These calculated values have been blurred a little, so none is exact.

At the approximate r2SCAN+rVV10 level, the unrelaxed work of separation for the ML ZrS2/Mg(10-10) interface is 1.16 J/m².
The approximate r²SCAN data give the migration barrier (in all three dimensions) for Cl migration by the vacancy mechanism in GeO2 (P42/mnm, rutile, on O's site, paired with a vacancy of O, charge +3) (remark: The guest and the vacancy have formal charges of one sign, so they may repel, and be kept together only by the definition) as about 1.58 eV.
The entry for the gallium impurity occupying germanium site 3 in plane 3, surrounded by 2 Ge and 2 Si, at an amorphous Ti0.50(Si,Ge)0.50 contact on Si0.5Ge0.5 (sample 10) records the approximate r2SCAN (VASP, relaxed) shift of the electron barrier as 0.36 eV.
The predicted unrelaxed work of separation for the ML BiOI/RuO2(110) interface, using approximate r2SCAN+rVV10, is 0.30 J/m².
Going by approximate HSE06, the energy relative to the main interface site (as an interstitial, in the interior of Si) for the Si/Si0.75Ge0.25(001) heterojunction with Li incorporated interstitially at the interface (impurity sheet density 1.66×10¹⁴ cm⁻²) (remark: the alloy is an ordered stand-in) should be 0.0 eV.
